# ML estimates (not simulated directly)

formula & functional & remark & ΦBn [eV] \\
\hline
YGa2/GaN (000-1) interface & ML-r²SCAN with HSE06 band edges & this method failed a lab check & 0.6 \\
CaSi on Ge(001) & ML-r²SCAN with HSE06 band edges & this method failed a lab check & 0.4 \\
Mg5Ga2/Si (110) interface, with segregated Te & ML-r²SCAN with HSE06 band edges & this method failed a lab check & 0.4 \\
α-FeSi2/AlGaN2 (0001) interface & ML-r²SCAN with HSE06 band edges & this method failed a lab check & 1.5 \\
Zr2Cu/Ga2AsP (001) interface & ML-r²SCAN with HSE06 band edges & this method failed a lab check & 0.9 \\
Mo3Os/4H-SiC (0001) interface & ML-r²SCAN with HSE06 band edges & this method failed a lab check & 1.2 \\
Er3Si5/AlN (10-10) interface & ML-r²SCAN with HSE06 band edges & this method failed a lab check; 4f levels left out & 2.3 \\
FeB4/SiGe (100) interface & ML-r²SCAN with HSE06 band edges & this method failed a lab check & 0.7 \\
V3Ir on 6H-SiC(0001) & ML-r²SCAN with HSE06 band edges & this method failed a lab check & 0.9 \\
V3Ge/3C-SiC (110) interface & ML-r²SCAN with HSE06 band edges & this method failed a lab check & 0.4 \\
Ti3Ga/Si (100) interface, with segregated Sn & ML-r²SCAN with HSE06 band edges & this method failed a lab check & 0.3 \\
Y3Ge5/c-BN (001) interface & ML-r²SCAN with HSE06 band edges & this method failed a lab check & 3.5 \\
IrSn2 on InGaP2(001) & ML-r²SCAN with HSE06 band edges & this method failed a lab check & 1.0 \\
CoGa on ZnSe(001) & ML-r²SCAN with HSE06 band edges & this method failed a lab check & 1.0 \\
Co2Si/Si (100) interface, with segregated S & ML-r²SCAN with HSE06 band edges & this method failed a lab check & 0.5 \\
ScNi2/Si (100) interface & ML-r²SCAN with HSE06 band edges & this method failed a lab check & 0.3 \\
Nb3In/6H-SiC (0001) interface & ML-r²SCAN with HSE06 band edges & this method failed a lab check & 0.7 \\
Mg2Er on InAlP2(001) & ML-r²SCAN with HSE06 band edges & this method failed a lab check; 4f levels left out & 0.8 \\
BaGe/InAs (100) interface & ML-r²SCAN with HSE06 band edges & this method failed a lab check & -0.7 \\
La3In/6H-SiC (000-1) interface & ML-r²SCAN with HSE06 band edges & this method failed a lab check & 1.9 \\
Hf2Au/SiGe (100) interface & ML-r²SCAN with HSE06 band edges & this method failed a lab check & 0.5 \\
NbGa3 on Ga2AsSb(001) & ML-r²SCAN with HSE06 band edges & this method failed a lab check & 0.1 \\
Cu3Se2/AlN (0001) interface & ML-r²SCAN with HSE06 band edges & this method failed a lab check & 2.1 \\
WB/AlN (10-10) interface & ML-r²SCAN with HSE06 band edges & this method failed a lab check & 2.7 \\
V2AlC/AlN (000-1) interface & ML-r²SCAN with HSE06 band edges & this method failed a lab check & 1.8 \\
PdSn3/Si (100) interface, with segregated Li & ML-r²SCAN with HSE06 band edges & this method failed a lab check & 0.5 \\
NiSb/c-BN (001) interface & ML-r²SCAN with HSE06 band edges & this method failed a lab check & 3.3 \\
CoSn2/AlP (001) interface & ML-r²SCAN with HSE06 band edges & this method failed a lab check & 0.8 \\
SrSi/H-terminated diamond (110) interface & ML-r²SCAN with HSE06 band edges & this method failed a lab check & 3.3 \\
ZrNi2Ga on GaP(001) & ML-r²SCAN with HSE06 band edges & this method failed a lab check & 1.0 \\
TiIr3 on α-Ga2O3(0001) & ML-r²SCAN with HSE06 band edges & this method failed a lab check & 0.7 \\
Pt5Ga3 on GaN(10-10) & ML-r²SCAN with HSE06 band edges & this method failed a lab check & 1.1 \\